Machine-learning estimates, not calculations

With ML-predicted HSE06, we obtain for a complex of substitutional Re on the Hf site and C substituting for O at nearest-neighbour separation in polar orthorhombic HfO2 (Pca21) a Fermi-level-dependent binding energy at the conduction band's bottom of -0.95 eV.
With estimated HSE06, we obtain for the first-neighbour pair formed by interstitial Ni and the P-on-O substitution in quartz-type GeO2 a binding energy of the pair in charge state +3 of -0.48 eV.
Calculations on C on Si's site next to Cu on Si's site in silicon with surrogate HSE06 yield a binding energy with pair and constituents neutral of 0.49 eV.
With ML-estimated HSE06, we obtain for substitutional magnesium on the gallium sublattice paired with molybdenum substituting for gallium in β-Ga2O3 a charge-neutral pair binding energy of 2.84 eV.
Calculations on a nearest-neighbor pair of P at an O site and N in place of one O atom in theta-Al2O3 with ML-estimated HSE06 yield a complex binding energy, N_O(-1) + P_O(-1) → N_O–P_O(-2) of -0.39 eV.
Calculations on substitutional O on the C sublattice next to an extra, interstitial Mn atom in diamond (C) with ML-predicted HSE06 yield a neutral complex dissociation energy of 5.4 eV.
With estimated HSE06, we obtain for the nearest-neighbour configuration of the Ag-on-Cd substitution and Ag substituting for Cd in sphalerite-type CdTe a neutral complex dissociation energy of 0.17 eV.
With ML-predicted HSE06, we obtain for one Sc atom in place of a host Ga atom and the Zn_Ga substitutional defect on neighbouring sites in zinc-blende GaAs (F-43m) a binding energy evaluated at the valence band's top of 0.01 eV.